Surrogate-model predictions

BiOI(001) grown on InP(110) | estimated r2SCAN+rVV10 | W_sep 0.27 J m⁻²
Zn(0001) on V2O5(001) (shcherbinaite structure) | estimated r2SCAN+rVV10 (remark: this method failed a lab check: a work of adhesion's change between two substrates) | W_sep 0.66 J m⁻²
YSi(010) grown on V2GaC(0001) | estimated r2SCAN+rVV10 | W_sep 2.74 J m⁻²
Pd4S(100) grown on CdZnTe2(100) [zincblende (110)] | estimated r2SCAN+rVV10 (remark: this method failed a lab check: work of separation) | W_sep 1.63 J m⁻²
TiPtGe(110) grown on TiCoSb(110) | estimated r2SCAN+rVV10 | W_sep 4.51 J m⁻²
NiSb2(010) grown on Y5Ge3(10-10) | estimated r2SCAN+rVV10 | W_sep 2.06 J m⁻²
PtCoO2(0001) grown on Ca3V2O8(201) | estimated r2SCAN+rVV10 (remark: this method failed a lab check: work of separation) | W_sep 2.16 J m⁻²
Ti2AlC(0001) grown on WSe2(0001) | estimated r2SCAN+rVV10 (remark: this method failed a lab check: work of separation) | W_sep 1.71 J m⁻²
HfN(100) grown on TiRe(111) | estimated r2SCAN+rVV10 | W_sep 3.8 J m⁻²
Fd-3m LaRu2(110) on F-43m AlP(110) | estimated r2SCAN+rVV10 (remark: this method failed a lab check: work of separation) | W_sep 2.55 J m⁻²
NbAu2(11-20) grown on PtIn2(111) | estimated r2SCAN+rVV10 | W_sep 2.24 J m⁻²
R-3m LiRhO2(0001) on Pnnm RuAs2(001) | estimated r2SCAN+rVV10 | W_sep 1.18 J m⁻²
Pm-3m Ni3Si(110) on I4/mmm Ba2ZrS4(101) | estimated r2SCAN+rVV10 (remark: this method failed a lab check: work of separation) | W_sep 1.4 J m⁻²
CuAu(101)/CaTiO3(001) (orthorhombic perovskite structure) | estimated r2SCAN+rVV10 (remark: this method failed a lab check: a work of adhesion's change between two substrates) | W_sep 0.76 J m⁻²
Im-3m W(110) on Pmmn Cu3Sn(001) | estimated r2SCAN+rVV10 | W_sep 3.35 J m⁻²
HfSiS(001) grown on ScPd3(110) | estimated r2SCAN+rVV10 | W_sep 1.62 J m⁻²
W2C(111) grown on Sr3GeO(010) | estimated r2SCAN+rVV10 (remark: this method failed a lab check: work of separation) | W_sep 2.01 J m⁻²
MoP(10-10) grown on CuS2(110) | estimated r2SCAN+rVV10 | W_sep 0.97 J m⁻²
Zn(0001)/Sc-terminated ScB2(11−21) (aluminium diboride structure) | estimated r2SCAN+rVV10 (remark: this method has passed no lab check, and failed one on pairs that react) | W_sep 1.88 J m⁻²
ZrSiS(001) grown on Y2C(0001) | estimated r2SCAN+rVV10 | W_sep 2.24 J m⁻²
Pa(110) grown on CuGaS2(101) | estimated r2SCAN+rVV10 (remark: this method failed a lab check: work of separation) | W_sep 2.42 J m⁻²
P63/mmc Mg(10-11) on Pnma SrV2O6(001) | estimated r2SCAN+rVV10 (remark: this method failed a lab check: work of separation) | W_sep 1.59 J m⁻²
V2C(010) grown on Ni2In3(10-10) | estimated r2SCAN+rVV10 | W_sep 3.62 J m⁻²
InTe(100) grown on K3OI(110) | estimated r2SCAN+rVV10 (remark: this method failed a lab check: work of separation) | W_sep 0.29 J m⁻²